{"formula": "amorphous Si56In32Na12 oxide", "xc": "ML-r2SCAN+rVV10", "remark": "a learned potential made the glass", "formation energy E_f [eV atom⁻¹]": -2.5}
{"formula": "amorphous Al0.42B0.38Mg0.13Si0.07O0.675N0.53", "xc": "ML-r2SCAN+rVV10", "remark": "a learned potential made the glass", "formation energy E_f [eV atom⁻¹]": -2.1}
{"formula": "amorphous S40Se60", "xc": "ML-r2SCAN+rVV10", "remark": "a learned potential made the glass", "formation energy E_f [eV atom⁻¹]": 0.1}
{"formula": "amorphous 66.3WO3–25SnO2–8.7In2O3 (mol%)", "xc": "ML-r2SCAN+rVV10", "remark": "a learned potential made the glass", "formation energy E_f [eV atom⁻¹]": -2.1}
{"formula": "amorphous Si36Te29Pb25Mg10 oxide", "xc": "ML-r2SCAN+rVV10", "remark": "a learned potential made the glass", "formation energy E_f [eV atom⁻¹]": -2.0}
{"formula": "amorphous As29Ge16Se29Te26", "xc": "ML-r2SCAN+rVV10", "remark": "a learned potential made the glass", "formation energy E_f [eV atom⁻¹]": 0.0}
{"formula": "amorphous Sn64Zn30W6 oxide", "xc": "ML-r2SCAN+rVV10", "remark": "a learned potential made the glass", "formation energy E_f [eV atom⁻¹]": -1.7}
{"formula": "amorphous Ga15In20S58Se7", "xc": "ML-r2SCAN+rVV10", "remark": "a learned potential made the glass", "formation energy E_f [eV atom⁻¹]": -0.6}
{"formula": "amorphous 87.6TiO2–12.4Al2O3 (mol%)", "xc": "ML-r2SCAN+rVV10", "remark": "a learned potential made the glass", "formation energy E_f [eV atom⁻¹]": -3.3}
{"formula": "amorphous 59.2SnO2–21.1In2O3–19.7Ga2O3 (mol%)", "xc": "ML-r2SCAN+rVV10", "remark": "a learned potential made the glass", "formation energy E_f [eV atom⁻¹]": -1.8}
{"formula": "amorphous 59.9SnO2–27.1SiO2–13In2O3 (mol%)", "xc": "ML-r2SCAN+rVV10", "remark": "a learned potential made the glass", "formation energy E_f [eV atom⁻¹]": -2.0}
{"formula": "amorphous La24Se57S19", "xc": "ML-r2SCAN+rVV10", "remark": "a learned potential made the glass", "formation energy E_f [eV atom⁻¹]": -1.1}
{"formula": "amorphous In62Zn24W14 oxide", "xc": "ML-r2SCAN+rVV10", "remark": "a learned potential made the glass", "formation energy E_f [eV atom⁻¹]": -1.8}
{"formula": "amorphous Ni71Fe15P14", "xc": "ML-DFT (r2SCAN)", "remark": "a learned potential made the glass", "formation energy E_f [eV atom⁻¹]": -0.1}
{"formula": "amorphous Hf39Zr37Si22Ni2 oxide", "xc": "ML-r2SCAN+rVV10", "remark": "a learned potential made the glass", "formation energy E_f [eV atom⁻¹]": -3.5}
{"formula": "amorphous Zn48Ga28Al24 oxide", "xc": "ML-r2SCAN+rVV10", "remark": "a learned potential made the glass", "formation energy E_f [eV atom⁻¹]": -2.1}